formula; space group; case; functional; remark; result
NbAs(001) [I41md] contact on YScO3(100) [Pnma]; -; -; ML-r2SCAN+rVV10 with HSE06 band edges; this method failed a lab check; n-type barrier height 2.0 eV
Ba3GeO(010) [Pnma] on a MgB7(011) [Imma] substrate; -; -; ML-r2SCAN+rVV10 with HSE06 band edges; -; valence band offset (film relative to the substrate) 0.9 eV
GdSc3CoAs2Au2; Fmmm, No. 69; -; ML-r2SCAN; -; ΔH_f -1.0 eV per atom
Ca5AgAl2; I4/mcm, No. 140; -; ML-r2SCAN; -; Drude plasma frequency 2.5 eV
amorphous Ge29Si22S24Sb25; -; -; ML-r2SCAN+D3; a learned potential made the glass; formation energy -0.1 eV per atom
Ga3TiRh4; Cm, No. 8; -; ML-r2SCAN; -; Drude plasma frequency 3.4 eV
AlN(11−20) with an Ag(001) overlayer; -; -; ML-r2SCAN+rVV10 with HSE06 band edges; -; n-type barrier height 3.0 eV
Y2CoGe4; Amm2, No. 38; Y_Co + Co_Y antisite pair, charge: 0; ML-r2SCAN; -; E_f (close antisite pair) 3.6 eV
Cs8Ir3O12(ReO4); P-1; (100) surface; an ML model of the study of adsorption in HSE06 (starting from r2SCAN's structures); -; H adsorption energy (HSE06) -1.5 eV
DyAlCo4; Pbam, No. 55; -; ML-r2SCAN; -; bulk modulus K 136 GPa
InZr2TiN5; P21; Mg on In's site; ML-r2SCAN with HSE06 band edges; further charges may be stable; (0/-) CTL above the VBM 0.0 eV
CaPoB4SeO11; R3m; -; an ML model of a calculation of effective masses (r2SCAN on HSE06's structure, without spin-orbit coupling); -; avg. m_h* 5 mₑ